Estimates for ideal, clean interfaces

Zr2InN (0001) [P63/mmc] on top of Zr2Ni (101) [I4/mcm] | ML-r2SCAN+rVV10 | W_sep 3.23 J m-2